Crystal & Symmetry & Method & Remark & Result \\
\hline
HfVSe$_{4}$ & P2/m, monoclinic & ML-HSE06 & - & estimated band gap 0.00 eV \\
RuRh/amorphous Al$_{2}$O$_{3}$ interface & - & ML-r2SCAN & a learned potential made the glass & unrelaxed work of separation 1.46 J m-2 \\